Estimates for ideal, clean interfaces

Q: What does ML-r2SCAN+rVV10 give for calcium tungstate (001) (I41/a) with a Ti6Ge5(010) (Ibam) overlayer (remark: this method failed a lab check: work of separation)?
A: The interfacial work of separation is 1.2 J/m^2.